Q: What does ML-r2SCAN meta-GGA give for Cs2Ti(BO3)2 (No. 166)?
A: The longitudinal sound speed is 5.08 km/s.

Q: What does ML-r2SCAN meta-GGA give for HfFe15Cu5Ag (No. 67)?
A: The magnetisation is 1.681 T.